Estimated by a model fitted to DFT

P63/mmc WB2(0001) on Fm-3m SrSe(100) / ML-predicted r2SCAN+rVV10 (remark: this method failed a lab check: work of separation) / work of separation 1.28 J/m²
hexagonal Nb3Se4 (10-10)/trigonal NiTe2 (0001) / ML-predicted r2SCAN+rVV10 / work of separation 1.11 J/m²
hexagonal LaZn5 (11-21)/monoclinic ZrO2 (11-1) / ML-predicted r2SCAN+rVV10 (remark: this method failed a lab check: work of separation) / work of separation 1.17 J/m²
tetragonal CdSnAs2 (101)/cubic Na3OCl (110) / ML-predicted r2SCAN+rVV10 / work of separation 0.75 J/m²
Mg (0001)/TaN-terminated ε-Fe2N-type Ta2N (11−21) interface / ML-predicted r2SCAN+rVV10 (remark: this method has passed no lab check, and failed one on pairs that react) / work of separation 2.54 J/m²
cubic Ag (110)/monoclinic ZrS3 (001) / ML-predicted r2SCAN+rVV10 (remark: this method failed a lab check: work of separation) / work of separation 0.74 J/m²
cubic Nb (110)/orthorhombic Ca3GeO (011) / ML-predicted r2SCAN+rVV10 (remark: this method failed a lab check: work of separation) / work of separation 2.34 J/m²
orthorhombic SrCaGe (001)/monoclinic Y2S3 (10-1) / ML-predicted r2SCAN+rVV10 / work of separation 0.87 J/m²
Fd-3m NdPt2(110) on Pm-3m PaIr3(110) / ML-predicted r2SCAN+rVV10 / work of separation 4.42 J/m²
tetragonal RuO2 (110)/orthorhombic MoGe2 (100) / ML-predicted r2SCAN+rVV10 / work of separation 2.01 J/m²
Pnnm PtGe2(110) on Pna21 BiInO3(010) / ML-predicted r2SCAN+rVV10 (remark: this method failed a lab check: work of separation) / work of separation 1.28 J/m²
tetragonal Ta4N5 (100)/orthorhombic ScGe (111) / ML-predicted r2SCAN+rVV10 / work of separation 2.16 J/m²
orthorhombic V3B4 (112)/orthorhombic PtSi (101) / ML-predicted r2SCAN+rVV10 / work of separation 3.24 J/m²
monoclinic CoGe (110)/rhombohedral LiPb (11-20) / ML-predicted r2SCAN+rVV10 / work of separation 1.74 J/m²
F-43m TiNiSn(110) on Pm-3m SrMnO3(110) / ML-predicted r2SCAN+rVV10 / work of separation 2.83 J/m²
hexagonal Re (0001)/rhombohedral HgIn (10-14) / ML-predicted r2SCAN+rVV10 / work of separation 2.31 J/m²